Estimated by a model fitted to DFT

| formula | theory | remark | result |
|---|---|---|---|
| interface between AgMg(110) and OsO2(101) (rutile type) | ML-estimated r2SCAN+rVV10 | this method has passed no lab check, and failed one on pairs that react | reversible work per unit area to separate the interface into two free surfaces 2.16 J/m² |
| TiW(100) [Fd-3m] [bcc (100)]/Y2BiO2(001) [I4/mmm] | ML-estimated r2SCAN+rVV10 | - | work per unit area to separate the interface into two free surfaces 2.61 J/m² |
| Fe3Al2Si4(010) [Cmcm]/W(110) [Pm-3n] | ML-estimated r2SCAN+rVV10 | - | work per unit area to separate the interface into two free surfaces 5.42 J/m² |
| Ca(001) on YSi(111) (CrB structure) | ML-estimated r2SCAN+rVV10 | this method has passed no lab check, and failed one on pairs that react | reversible work per unit area to separate the interface into two free surfaces 1.28 J/m² |
| Ti2O(0001) [P-3m1]/YSb(100) [Fm-3m] | ML-estimated r2SCAN+rVV10 | - | work per unit area to separate the interface into two free surfaces 2.31 J/m² |
| RbNdO2(10-14) [R-3m]/ZnS(110) [F-43m] | ML-estimated r2SCAN+rVV10 | - | work per unit area to separate the interface into two free surfaces 0.6 J/m² |
| Zr5Ge3(0001) [P63/mcm]/ZrCl2(0001) [R3m] | ML-estimated r2SCAN+rVV10 | this method failed a lab check: work of separation | work per unit area to separate the interface into two free surfaces 0.58 J/m² |
| SrTl(111) [Pm-3m]/Ni2Si(001) [Pnma] | ML-estimated r2SCAN+rVV10 | - | work per unit area to separate the interface into two free surfaces 2.34 J/m² |
| BaMoO3(111) [Pm-3m]/AlInP2(100) [P-4m2] [zincblende (110)] | ML-estimated r2SCAN+rVV10 | this method failed a lab check: work of separation | work per unit area to separate the interface into two free surfaces 1.86 J/m² |
| interface between Zn(0001) and ReO3(110) (rhenium trioxide type) | ML-estimated r2SCAN+rVV10 | this method has passed no lab check, and failed one on pairs that react | reversible work per unit area to separate the interface into two free surfaces 0.59 J/m² |
| P6/mmm YSi2(10-11) on R-3m LiRhO2(10-14) | ML-estimated r2SCAN+rVV10 | this method failed a lab check: work of separation | work per unit area to separate the interface into two free surfaces 2.15 J/m² |
| SrCeN2(10-14) [R-3m]/Cu2ZnGeS4(001) [I-42m] | ML-estimated r2SCAN+rVV10 | - | work per unit area to separate the interface into two free surfaces 1.43 J/m² |
| HfB2(0001) [P6/mmm]/Co(0001) [P63/mmc] | ML-estimated r2SCAN+rVV10 | - | work per unit area to separate the interface into two free surfaces 4.89 J/m² |
| TaB(010) [Cmcm]/YSi2(10-10) [P6/mmm] | ML-estimated r2SCAN+rVV10 | - | work per unit area to separate the interface into two free surfaces 4.22 J/m² |
| Ni3Se2(01-12) [R32]/Cu(110) [Fm-3m] | ML-estimated r2SCAN+rVV10 | - | work per unit area to separate the interface into two free surfaces 1.36 J/m² |
| AlAs(100) [F-43m]/SrO(100) [Fm-3m] | ML-estimated r2SCAN+rVV10 | - | work per unit area to separate the interface into two free surfaces 1.22 J/m² |
| TiIr3(100) [Pm-3m]/ZrIr3(100) [Pm-3m] | ML-estimated r2SCAN+rVV10 | - | work per unit area to separate the interface into two free surfaces 7.53 J/m² |
| NiAl(110) [Pm-3m]/TlBiS2(10-14) [R-3m] | ML-estimated r2SCAN+rVV10 | this method failed a lab check: work of separation | work per unit area to separate the interface into two free surfaces 1.29 J/m² |
| Fm-3m PrN(100) on Pmc21 ScAlN2(010) [wurtzite (10-10)] | ML-estimated r2SCAN+rVV10 | - | work per unit area to separate the interface into two free surfaces 1.38 J/m² |
| TiAl(110) [P4/mmm]/Sr2NI(0001) [R-3m] | ML-estimated r2SCAN+rVV10 | this method failed a lab check: work of separation | work per unit area to separate the interface into two free surfaces 0.34 J/m² |
| I4/mmm NbPd3(101) on P63/mmc Na3Sb(10-10) | ML-estimated r2SCAN+rVV10 | this method failed a lab check: work of separation | work per unit area to separate the interface into two free surfaces 1.55 J/m² |
| LaS(100) [Fm-3m]/InI(010) [Cmcm] | ML-estimated r2SCAN+rVV10 | this method failed a lab check: work of separation | work per unit area to separate the interface into two free surfaces 0.66 J/m² |
| Pnma Ni2Si(100) on C2/m NbTe2(10-1) | ML-estimated r2SCAN+rVV10 | - | work per unit area to separate the interface into two free surfaces 1.68 J/m² |
| LuRh2(100) [Fd-3m]/InPO4(011) [Cmcm] | ML-estimated r2SCAN+rVV10 | this method failed a lab check: work of separation | work per unit area to separate the interface into two free surfaces 2.67 J/m² |
| Hf2Te(001) [C2/m]/SrTa2O6(100) [Pnma] | ML-estimated r2SCAN+rVV10 | this method failed a lab check: work of separation | work per unit area to separate the interface into two free surfaces 0.99 J/m² |
| MnIr(112) [P4/mmm]/BaCu2Se2(001) [Pnma] | ML-estimated r2SCAN+rVV10 | this method failed a lab check: work of separation | work per unit area to separate the interface into two free surfaces 2.51 J/m² |
| Pm-3m LaPb3(100) on P6422 TaSi2(10-11) | ML-estimated r2SCAN+rVV10 | - | work per unit area to separate the interface into two free surfaces 1.92 J/m² |
| AlB2(0001) [P6/mmm]/BaAl2O4(0001) [P6322] | ML-estimated r2SCAN+rVV10 | this method failed a lab check: work of separation | work per unit area to separate the interface into two free surfaces 1.32 J/m² |
| Re(0001) [P63/mmc]/ScB2(11-20) [P6/mmm] | ML-estimated r2SCAN+rVV10 | - | work per unit area to separate the interface into two free surfaces 4.56 J/m² |
| Fd-3m ZnAl2O4(110) on P-43m Cu3NbS4(110) | ML-estimated r2SCAN+rVV10 | - | work per unit area to separate the interface into two free surfaces 1.36 J/m² |
| CuMnAs(001) [P4/nmm]/YSi2(001) [I41/amd] | ML-estimated r2SCAN+rVV10 | - | work per unit area to separate the interface into two free surfaces 3.48 J/m² |
| CaI2(0001) [P-3m1]/TlBr(110) [Pm-3m] | ML-estimated r2SCAN+rVV10 | - | work per unit area to separate the interface into two free surfaces 0.21 J/m² |